A fitted model's guesses (not calculations)

When C$_{11}$H$_{16}$Cl$_{2}$As$_{2}$OPdS in P$\bar{1}$ is calculated with ML-r²SCAN+rVV10, the hole mass is 10.2 m_e.